Machine-learning estimates, not calculations

surrogate HSE06 predicts that a nearest-neighbor pair of a H_i interstitial and As in place of one O atom in monoclinic HfO2 (remark: shallow levels aren't counted) has a thermodynamic charge transition level (0/-2) from the valence band of 4.45 eV. ML-predicted HSE06 gives interstitial Mn diffusion in SiC [P63mc] (4H, charge +2) a long-range migration barrier of 2.7 eV.